Estimated by a model fitted to DFT

{"formula": "monoclinic Hf1 O4 Zr1", "sg": "Pc, #7", "case": "vacancy–chromium defect pair (V_Hf–Crᵢ), modeled as an ordered alloy", "xc": "estimated HSE06", "remark": "shallow levels aren't counted", "transition level above valence band (0/-1) [eV]": 1.91}
{"formula": "monoclinic Ga1 In1 O4 Zn1", "sg": "P2/m, #10", "case": "lutetium–manganese defect pair (Lu_Zn–Mnᵢ), modeled as an ordered alloy", "xc": "ML-HSE06", "remark": "shallow levels aren't counted", "transition level above valence band (+4/+3) [eV]": 0.58}